According to ML-r2SCAN+rVV10, amorphous Zr29Hf29La24In18 oxynitride with 10% N (remark: a learned potential made the glass) has a formation energy of -3.23 eV per atom. At the ML-r2SCAN+rVV10 level, a-Sn-Ti-Ta-O (cation ratio Sn:Ti:Ta = 40:39:21) (remark: a learned potential made the glass) shows a formation energy of -2.65 eV per atom. According to ML-r2SCAN+rVV10, amorphous Si84Ta16 oxynitride with 93% N (remark: a learned potential made the glass) has a formation energy of -1.23 eV per atom. According to ML-r2SCAN+rVV10, amorphous La89H11 at 2.478 g/cm³ (remark: a learned potential made the glass) has a formation energy of 0.02 eV per atom. According to ML-r2SCAN meta-GGA, amorphous tungsten-yttrium alloy (55 at.% W and 45 at.% Y) (remark: a learned potential made the glass) has a formation energy of 0.41 eV per atom. At the ML-r2SCAN+rVV10 level, a-Al-W-Sr-O (cation ratio Al:W:Sr = 41:36:23) (remark: a learned potential made the glass) shows a formation energy of -2.82 eV per atom. At the ML-r2SCAN meta-GGA level, amorphous tungsten-nickel-silicon-phosphorus alloy (46 at.% W, 22 at.% Ni, 3 at.% Si and 29 at.% P) (remark: a learned potential made the glass) shows a formation energy of -0.08 eV per atom. According to ML-r2SCAN meta-GGA, amorphous iron-aluminum-boron alloy (50 at.% Fe, 17 at.% Al and 33 at.% B) (remark: a learned potential made the glass) has a formation energy of -0.06 eV per atom. According to ML-r2SCAN+rVV10, a-Al-Si-Hf-Y-O (cation ratio Al:Si:Hf:Y = 66:17:11:6) (remark: a learned potential made the glass) has a formation energy of -3.27 eV per atom. At the ML-r2SCAN+rVV10 level, amorphous La59Al26Y11Hf4 oxynitride with 32% N (remark: a learned potential made the glass) shows a formation energy of -2.88 eV per atom. At the ML-r2SCAN+rVV10 level, amorphous silicon-tellurium (16 at.% Si and 84 at.% Te) (remark: a learned potential made the glass) shows a formation energy of 0.07 eV per atom. At the ML-r2SCAN+rVV10 level, a-ITZO (In:Zn:Sn = 39:31:30) (remark: a learned potential made the glass) shows a formation energy of -1.72 eV per atom.